strontium actinium oxide SrAc2O4 (No. 63), T/K = 300 by ML-DFT-r2SCAN → isotopically pure κph 2.64 W/m·K
Al6Zn4Te3Se10 (No. 36) by an ML model of an optimally tuned hybrid with spin-orbit coupling → estimated electronic band gap 3.23 eV
K in Ni at 900 K by ML-DFT-r2SCAN → free energy of solute segregation to grain boundaries -1.96 eV
BL TaSe2I2 by ML-r2SCAN+rVV10 (remark: this method failed a lab check) → separation work 0.233 J m-2
Pt4Br5F11 (No. 1) by ML-r2SCAN+rVV10 → mh 7.3 m_e
amorphous 70.7WO3–20.7ZrO2–8.7Lu2O3 (mol%) by ML-r2SCAN+rVV10 (remark: a learned potential made the glass) → formation energy per atom -2.66 eV per atom
Sc-Zr-Mn compound ScZr2Mn (No. 71) by ML-DFT-r2SCAN → ρ(300 K) 51 μΩ-cm
La5RhTe4 (C2/m) by ML-r2SCAN+rVV10 → bulk modulus 54 GPa
Li3Mg3SbAs2 (Imm2), (010) surface by ML-r2SCAN+rVV10 → specific surface energy 0.71 J m-2
amorphous Si66P30La4 oxide by ML-DFT-r2SCAN (remark: a learned potential made the glass) → static relative permittivity εr 4.59
Fm-3m K2Se(111) on R-3m RbLuS2(0001) by ML-r2SCAN+rVV10 (remark: this method failed a lab check) → interface separation energy 0.57 J m-2
Ru(0001) on LaInO3(100) (orthorhombic perovskite type) by ML-r2SCAN+rVV10 with HSE06 band edges → n-type barrier height 1.50 eV
SrLu3AlSiO9 (P-1) by ML-DFT-r2SCAN → estimated electronic band gap 4.82 eV
francium potassium hydride FrKH2 (No. 166), (10-17) facet by ML-DFT-r2SCAN → ionisation energy 3.22 eV
Ca6P4Rh9Au3 (No. 187) by ML-DFT-r2SCAN → estimated electronic band gap 0.00 eV
Ba4O(AsO4)2 (P21/c) by ML-DFT-r2SCAN → r2SCAN high-frequency relative permittivity 3.18
titanium copper antimonide TiCuSb (No. 216) by ML-r2SCAN+rVV10 → E_f -0.20 eV per atom
Tl on AlGaN2(000-1) by ML-r2SCAN with HSE06 band edges (remark: this method failed a lab check) → n-type barrier height 3.11 eV
Ca2Pd(IO4)2 (C2/m) by ML-DFT-r2SCAN → E_f -1.37 eV per atom
ordered BaSe2.25S0.75 (No. 190) by ML-DFT-HSE06 → estimated electronic band gap 1.65 eV
amorphous Ca92N8 (2.375 g/cc) by ML-DFT-r2SCAN (remark: a learned potential made the glass) → static relative permittivity εr 14.2
silver niobium arsenide Ag3NbAs8 (No. 10) by ML-DFT-r2SCAN → plasma frequency 3.01 eV
Sr3Sb6MoPRh10 (No. 139) by ML-DFT-r2SCAN → bulk modulus 113 GPa
KTh2N3 (P-3m1) by ML-DFT-r2SCAN → bulk modulus 95 GPa